Surrogate-model predictions

{"compound": "tetragonal PbTiO3(100)/wurtz-kesterite Ag2ZnSiS4(010) interface", "method": "ML-predicted r²SCAN+rVV10", "work of separation per unit area [J/m^2]": 0.61}
{"compound": "B2 TiTc(100)/cubic ScSb(100) interface", "method": "ML-predicted r²SCAN+rVV10", "work of separation per unit area [J/m^2]": 2.77}
{"compound": "D03 LaMg3(110)/hexagonal V2AlC(0001) interface", "method": "ML-predicted r²SCAN+rVV10", "work of separation per unit area [J/m^2]": 2.99}
{"compound": "AgMg(110) on wurtzite-type AlN(11−20)", "method": "ML-predicted r²SCAN+rVV10", "remark": "this method failed its lab check", "interface separation energy [J/m^2]": 1.28}
{"compound": "hexagonal NbSi2(10-10)/cubic AuZn(100) interface", "method": "ML-predicted r²SCAN+rVV10", "work of separation per unit area [J/m^2]": 2.71}
{"compound": "fcc Cu(100)/cubic MgAg(100) interface", "method": "ML-predicted r²SCAN+rVV10", "work of separation per unit area [J/m^2]": 2.3}
{"compound": "orthorhombic Bi2SiO5(110)/double perovskite Ca3WO6(010) interface", "method": "ML-predicted r²SCAN+rVV10", "work of separation per unit area [J/m^2]": 1.42}
{"compound": "triclinic HfZrO4(001) [baddeleyite (001)]/α-CdP2(010) interface", "method": "ML-predicted r²SCAN+rVV10", "work of separation per unit area [J/m^2]": 0.65}
{"compound": "Tl(0001) on Ta-ended 211 MAX-type Ta2AlC(0001)", "method": "ML-predicted r²SCAN+rVV10", "remark": "this method has passed no lab check, and failed one on pairs that react", "interface separation energy [J/m^2]": 2.17}
{"compound": "α-Ga(001)/cubic CoSi2(111) interface", "method": "ML-predicted r²SCAN+rVV10", "work of separation per unit area [J/m^2]": 2.02}
{"compound": "chalcopyrite CuInTe2(110)/chalcopyrite AgGaTe2(110) interface", "method": "ML-predicted r²SCAN+rVV10", "work of separation per unit area [J/m^2]": 0.88}
{"compound": "A15 Cr3Si(110)/cubic ScNiSb(110) interface", "method": "ML-predicted r²SCAN+rVV10", "remark": "this method failed a lab check: work of separation", "work of separation per unit area [J/m^2]": 3.42}
{"compound": "P63/mmc BN(0001) on R-3m BaTiF6(11-20)", "method": "ML-predicted r²SCAN+rVV10", "work of separation per unit area [J/m^2]": 0.31}
{"compound": "orthorhombic YSi(111)/cubic Ge(111) interface", "method": "ML-predicted r²SCAN+rVV10", "remark": "this method failed a lab check: work of separation", "work of separation per unit area [J/m^2]": 2.01}
{"compound": "L10 MnPt(110)/cubic CaF2(110) interface", "method": "ML-predicted r²SCAN+rVV10", "remark": "this method failed a lab check: work of separation", "work of separation per unit area [J/m^2]": 0.93}
{"compound": "cubic YB12(110)/L12 VIr3(110) interface", "method": "ML-predicted r²SCAN+rVV10", "work of separation per unit area [J/m^2]": 4.5}
{"compound": "bct Pa(110)/delafossite PtCoO2(01-12) interface", "method": "ML-predicted r²SCAN+rVV10", "work of separation per unit area [J/m^2]": 4.39}
{"compound": "Fm-3m PbTe(100) on P-43m Cu3NbS4(110)", "method": "ML-predicted r²SCAN+rVV10", "work of separation per unit area [J/m^2]": 0.6}
{"compound": "hexagonal NbN(10-10)/rutile RuO2(110) interface", "method": "ML-predicted r²SCAN+rVV10", "work of separation per unit area [J/m^2]": 1.55}
{"compound": "hexagonal NbAu2(11-20)/rhombohedral NaYS2(10-14) interface", "method": "ML-predicted r²SCAN+rVV10", "remark": "this method failed a lab check: work of separation", "work of separation per unit area [J/m^2]": 1.29}
{"compound": "Ag(001) on M′-fergusonite-type YTaO4(−111)", "method": "ML-predicted r²SCAN+rVV10", "remark": "this method failed a lab check: a work of adhesion's change between two substrates", "interface separation energy [J/m^2]": 0.66}
{"compound": "P4/nmm CuMnAs(001) on Pnma BaI2(001)", "method": "ML-predicted r²SCAN+rVV10", "remark": "this method failed a lab check: work of separation", "work of separation per unit area [J/m^2]": 0.67}
{"compound": "Sc(0001) on SrO-ended cubic perovskite-type SrTiO3(001)", "method": "ML-predicted r²SCAN+rVV10", "remark": "this method failed a lab check: a work of adhesion's change between two substrates", "interface separation energy [J/m^2]": 1.67}
{"compound": "cubic Ag2O(110)/cubic BAs(110) interface", "method": "ML-predicted r²SCAN+rVV10", "work of separation per unit area [J/m^2]": 1.98}